Calculated results with some random noise added

| compound | symmetry | case | theory | remark | result |
|---|---|---|---|---|---|
| rutile SnO2 | P42/mnm | N at a site normally held by O and N substituting for O side by side | approximate HSE06 | - | +2/0 level relative to the VBM 2.4 eV |
| hexagonal BN | - | B on N's site next to B on N's site | approximate HSE06 | - | 0/-1 charge-state transition energy above the VBM 3.83 eV |
| wurtzite AlN | P63mc | O on N's site next to interstitial N | approximate HSE06 | the host may rearrange around O_N–N_i(+1) | transition level above valence band (+1/0) 1.41 eV |
| hexagonal La2O3 | - | interstitial H atom paired with Zr at a site normally held by La at nearest-neighbour distance | approximate HSE06 | - | location of ε(+2/0) above the valence band edge 2.9 eV |
| monoclinic HfO2 | P21/c | substitutional C on the O site adjacent to one Sn atom in place of a host Hf atom | approximate HSE06 | some electrons of C_O–Sn_Hf(-4) may be the host's own | ε(-2/-4) above the valence band maximum 5.34 eV |
| monoclinic ZrO2 | P21/c | magnesium atom occupying a zirconium site paired with a nitrogen atom occupying an oxygen site | approximate HSE06 | - | 0/-3 charge-state transition energy above the VBM 3.1 eV |
| zinc-blende InP | - | O_P-S_P pair | approximate HSE06 | the host may rearrange around O_P–S_P(0) | transition level above valence band (+2/0) 0.47 eV |
| β-Ga2O3 | C2/m | C_O-Fe_Ga pair | approximate HSE06 | the host may rearrange around C_O–Fe_Ga(+5); C_O–Fe_Ga(+5) may not be converged | +5/+3 thermodynamic level (from VBM) 1.78 eV |
| hafnon, HfSiO4 | - | La in place of one Hf atom | approximate HSE06 | - | (+1/0) level measured from the valence band maximum 0.09 eV |
| HfZrO4 | Pc | Sc at a site normally held by Hf with a single N atom replacing O as its nearest neighbour, an ordered alloy | approximate HSE06 | - | +3/+2 level relative to the VBM 1.76 eV |
| 4H-SiC | - | nearest-neighbor pair of a vacancy on the C site and Ti substituting for Si | approximate HSE06 | - | energy of the +1/0 transition above the valence band top 1.18 eV |
| wurtzite GaN | - | O_N-H_i pair | approximate HSE06 | - | position of the +2/0 level above the VBM 2.11 eV |
| tetragonal SrTiO3 | - | vacancy left by a missing O atom next to a single H interstitial | approximate HSE06 | sensitive to the host's soft mode; the perfect host can distort, which the reference lacks; the atom fills the vacancy | thermodynamic charge transition level (+3/+1) from the valence band 1.43 eV |
| α-quartz GeO2 | P3121 | substitutional N on the O site immediately neighbouring one Y atom in place of a host Ge atom | approximate HSE06 | N_O–Y_Ge can rearrange into a lower defect; the host may rearrange around N_O–Y_Ge(+1) | thermodynamic charge transition level (+1/0) from the valence band 3.13 eV |
| corundum (Al2O3) | - | Ge replacing an Al atom paired with Ti replacing an Al atom | approximate HSE06 | - | transition level above valence band (+2/+1) 3.59 eV |
| cubic GaAs | - | N on As's site next to Si on Ga's site | approximate HSE06 | - | transition level for +1/-1 relative to the VBM 0.78 eV |
| α-quartz SiO2 | P3221 | S on O's site next to S on O's site | approximate HSE06 | - | transition level above valence band (+1/0) 1.9 eV |
| diamond | - | Al_C-As_C complex | approximate HSE06 | at or just beyond a band edge in HSE06 | E(0/-2) − E_VBM 5.44 eV |
| cubic Y2O3 | - | O vacancy beside substitutional N on the O sublattice | approximate HSE06 | N_O–v_O(+6) has rearranged away from the named sites; N_O–v_O(+6) may not be converged; N_O–v_O(+5) may not be converged | transition level above valence band (+6/+5) 0.25 eV |
| Si-I | - | C interstitial | approximate HSE06 | - | ε(+1/0) above the valence band maximum -0.11 eV |
| bixbyite In2O3 | - | complex of substitutional Ga on the In sublattice and Ga on the In site | approximate HSE06 | - | thermodynamic +1/0 level above the valence band 0.45 eV |
| rutile TiO2 | - | missing Ti atom | approximate HSE06 | sensitive to the host's soft mode; the host may rearrange around v_Ti(0) | thermodynamic charge transition level (0/-4) from the valence band 1.5 eV |
| beta-Si3N4 | - | P_Si-V_Si pair | approximate HSE06 | the host may rearrange around P_Si–v_Si(-2); P_Si–v_Si can rearrange into a lower defect | -2/-3 level, VBM-referenced 2.9 eV |
| zinc-blende ZnS | - | H atom at an interstitial site | approximate HSE06 | - | ε(+1/-1) referenced to the valence band edge 1.76 eV |
| rhombohedral LaAlO3 | R-3c | complex of N at an O site and Si at an Al site | approximate HSE06 | - | transition level for +1/0 relative to the VBM 1.85 eV |
| cubic BAs | F-43m | complex of a single B vacancy and an empty As lattice site at nearest-neighbour separation | approximate HSE06 | v_As–v_B(-1) can rearrange into a lower defect; v_As–v_B can rearrange into a lower defect | E(0/-1) − E_VBM 0.98 eV |
| wurtzite ZnO | - | Zn vacancy paired with a single In atom replacing Zn at nearest-neighbour distance | approximate HSE06 | - | position of the +1/0 level above the VBM 0.84 eV |
| cubic GaP | - | O substituting for P | approximate HSE06 | - | energy of the 0/-1 transition above the valence band top 1.65 eV |
| bulk 2H-WS2 | - | nearest-neighbour pair of the Cl_S substitutional defect and the S vacancy | approximate HSE06 | - | E(+1/0) − E_VBM 0.18 eV |
| InGaZnO4 | P2/m | N occupying one O site next to substitutional Zn on the Ga site, an ordered alloy | approximate HSE06 | the host may rearrange around N_O–Zn_Ga(+4); N_O–Zn_Ga(+4) may not be converged; N_O–Zn_Ga(+3) may not be converged | +4/+3 level, VBM-referenced 0.92 eV |
| rock-salt MgO | - | Sc substituting for Mg next to an extra, interstitial H atom | approximate HSE06 | - | +2/0 thermodynamic level (from VBM) 3.58 eV |
| CuAu-I ordered InGaAs2 | P-4m2 | Si_In-V_In pair, an ordered alloy | approximate HSE06 | - | E(0/-1) − E_VBM -0.09 eV |